Task: estimate the ML-HSE06 + SOC result for InGaP (In content 56.25%)/InGaAs (In content 12.5%) grown on GaAs(110) (remark: this method failed a lab check).
Answer: ΔE<sub>c</sub> (In<sub>0.125</sub>Ga<sub>0.875</sub>As relative to In<sub>0.5625</sub>Ga<sub>0.4375</sub>P) -0.24 eV

Task: estimate the ML-DFT (r2SCAN) result for a solid solution of strontium in silver at a temperature of 550 K.
Answer: free energy of grain boundary segregation -0.92 eV

Q: What does ML-r2SCAN with hybrid band edges give for a-B<sub>2</sub>Ba<sub>2</sub>O<sub>5</sub> on 4H-SiC (remark: a learned potential made the glass; this method failed a lab check)?
A: The conduction band offset (CBO, barrier for electrons) is 0.59 eV.

Task: estimate the ML-DFT (r2SCAN) result for a dilute Ga impurity in α-Cr.
Answer: dissolution energy from the elemental solute -0.15 eV

Task: estimate the ML-r2SCAN+rVV10 result for Hg<sub>2</sub>CS<sub>3</sub>(001) surface in #15 (from the bulk band edges).
Answer: IP 5.78 eV

Q: What does ML-DFT (r2SCAN) give for Na2PbO3 in P63/mcm (at 300 K)?
A: The monoisotopic lattice thermal conductivity is 4.3 W m⁻¹ K⁻¹.

Task: estimate the ML-r2SCAN+rVV10 result for Zn5In2Te8 in C2 (remark: without LO-TO splitting).
Answer: maximum zone-center phonon frequency (no LO-TO splitting) 196 cm^-1

Task: estimate the ML model of the study of adsorption in HSE06 (starting from r2SCAN's structures) result for the (111) surface of YHg2Cl in Cmcm.
Answer: OH adsorption energy (HSE06) -1.14 eV

Q: What does ML-r2SCAN+rVV10 give for ScCl<sub>3</sub>(0001) on a CoCr<sub>2</sub>O<sub>4</sub>(110) substrate (remark: this method failed a lab check)?
A: The W<sub>sep</sub> is 0.34 J m-2.

Q: What does ML-r2SCAN+rVV10 give for Sn<sub>2</sub>Rb<sub>2</sub>O<sub>3</sub> in #62?
A: The κ<sub>L</sub> (avg., isotopically pure, 300 K, r2SCAN-BTE) is 1.29 W m⁻¹ K⁻¹.

Q: What does ML-r2SCAN+rVV10 give for the Pd(001)/CuAlO<sub>2</sub>(01−12) interface (remark: this method failed a lab check)?
A: The W<sub>sep</sub> is 1.45 J m-2.

Task: estimate the ML-r2SCAN with HSE06's shift result for amorphous Ag53In23Si15Bi9 oxide (remark: a learned potential made the glass; this method failed a lab check).
Answer: predicted Tauc gap energy E<sub>T</sub> 2.36 eV